crystal	space group	theory	long-wavelength birefringence
Al4V3Sn2Br6Cl16	P21	ML-r²SCAN+U+rVV10 shifted to the HSE06 gap	0.03
B2 Ca1 Mn1 S6	#148	ML-r²SCAN+U shifted to the HSE06 gap	0.5
Ag1 Bi2 K1 O4	#12	ML-r²SCAN+rVV10 shifted to the HSE06 gap	0.16
high-temperature monoclinic BiPO4	-	ML-r²SCAN shifted to the HSE06 gap+SOC	0.09
Rb2 S4 U1 Y1	#10	ML-r²SCAN+rVV10 shifted to the HSE06 gap	0.5
Hf1 Nb2 O7	#8	ML-r²SCAN shifted to the HSE06 gap	0.07
Sc6MoO12	R-3	ML-r²SCAN shifted to the HSE06 gap	0.05
C8H18Cl2N2O2Sr	#2	ML-r²SCAN+rVV10 shifted to the HSE06 gap	0.05
O2 S1 Si1 Tl2	#12	ML-r²SCAN+rVV10 shifted to the HSE06 gap	0.16
Np1 Te6 Tl3 Y2	#12	ML-r²SCAN+rVV10 shifted to the HSE06 gap	0.07
O4 Pb3	#14	ML-r²SCAN+rVV10 shifted to the HSE06 gap	0.08
Ca4 N4 Ti1	#2	ML-r²SCAN shifted to the HSE06 gap	0.06